Task: estimate the ML-r²SCAN+rVV10 result for Y3O3Te (space group No. 148) (temperature: 300).
Answer: mean κ_lat at room temperature with no phonon–isotope scattering (r2SCAN phonon BTE) 7 W/mK

Q: What does ML-RPBE give for the (001) surface of Li3VO4 (space group I-42m)?
A: The ΔE_H (RPBE) is 0.5 eV.

Task: estimate the ML-DD-r²SCANH with spin-orbit coupling result for niobium dioxide chloride (NbO2Cl) (space group No. 9).
Answer: predicted band-gap energy 4.2 eV

Q: What does ML-r²SCAN give for zinc metasilicate (ZnSiO3) (space group No. 194)?
A: The bulk modulus B0 is 209 GPa.

Q: What does ML-r²SCAN give for Eu2BN2I (space group P21/m)?
A: The electron band mass is 0.6 m0.

Task: estimate the ML model of a dielectric-dependent hybrid with spin–orbit coupling result for the CaZrxHf1−xO3 (x = 0.5)/SrZrxHf1−xO3 (x = 0.25) heterojunction on a (001) PbHf0.25Sn0.75O3 substrate (remark: this method failed a lab check).
Answer: valence band offset (CaZr0.5Hf0.5O3 relative to SrZr0.25Hf0.75O3) 0.1 eV

Task: estimate the ML model of a learned potential result for amorphous Si90Al10 oxynitride with 36% N.
Answer: mass per unit volume 2.6 g/cm^3

Task: estimate the ML-PBEsol result for Lu3Zr2N6 (space group No. 139).
Answer: predicted band-gap energy 0.0 eV

Task: estimate the ML-r²SCAN result for melt-quenched amorphous Si0.74Sc0.21La0.05O1.68N0.126 (remark: a learned potential made the glass).
Answer: ΔEf -2.9 eV per atom

Q: What does ML-r²SCAN give for Ce4BeB7 (space group P6/mmm)?
A: The formation enthalpy is -0.5 eV per atom.

Q: What does ML-HSE06 with spin–orbit coupling give for the In0.1875Al0.8125As0.3125P0.6875/Si1−xGex (x = 0.25) heterojunction on a (110) Ge substrate (remark: this method failed a lab check)?
A: The valence band offset (In0.1875Al0.8125As0.3125P0.6875 relative to Si0.75Ge0.25) is -0.8 eV.

Q: What does ML-r²SCAN give for a neutral S-site vacancy (VS) in Y2SnS (space group No. 141) (in the sulfur-rich limit)?
A: The formation energy E_f is 5.1 eV.

Task: estimate the ML-r²SCAN with HSE06 band edges result for a PdCoO2/6H-SiC (000-1) Schottky junction (remark: this method failed a lab check).
Answer: n-type Schottky barrier 1.5 eV

Task: estimate the ML-r²SCAN result for a Zr2Ga/SiGe (001) Schottky junction.
Answer: specific interface energy γi -0.2 J/m2

Q: What does ML-r²SCAN with hybrid band edges give for a GaN channel with a Sr0.5Ti0.5S0.91N0.39 dielectric (remark: a learned potential made the glass; this method failed a lab check)?
A: The ΔEc (barrier for electrons) is 1.0 eV.

Task: estimate the ML-r²SCAN result for the (100) Co5Al4Si surface (space group No. 123).
Answer: E_surf 2.7 J/m2

Q: What does ML-r²SCAN+rVV10 give for amorphous Ti49Si36Ir15 oxide (remark: a learned potential made the glass)?
A: The density (d) is 3.8 g/cm^3.

Q: What does ML-r²SCAN+rVV10 give for a neutral Rh-site vacancy (VRh) in TaRh3Ge3 (space group No. 230) (in the rhodium-rich limit)?
A: The formation energy E_f is 1.3 eV.

Q: What does ML-HSE06 give for Ga substituting for Ge (GaGe) in ordered Sn0.5Ge0.5Te (space group No. 160) (remark: further charges may be stable)?
A: The charge-state transition level (+/0) referenced to the VBM is 0.1 eV.

Task: estimate the ML-r²SCAN result for the (0001) VPt2O6 surface (space group No. 162).
Answer: work function Φ 6.5 eV

Q: What does ML-r²SCAN with HSE06 band edges give for a LaGe/AlGaN2 (0001) Schottky junction (remark: this method failed a lab check)?
A: The n-type Schottky barrier is 0.8 eV.

Q: What does ML-r²SCAN+rVV10 with HSE06 band edges give for P-31c Ti6O(10-10) on Fd-3m C(110) (remark: this method failed a lab check)?
A: The n-type Schottky barrier is 4.3 eV.

Task: estimate the ML-HSE06 on a learned potential's paths result for In vacancy migration in PbIn3Se4 (space group No. 221) (ion charge: 2, path: the easiest).
Answer: migration energy barrier 0.8 eV

Task: estimate the ML-r²SCAN result for La6Zn2CuPd6 (space group No. 156).
Answer: unscreened plasma frequency 2.8 eV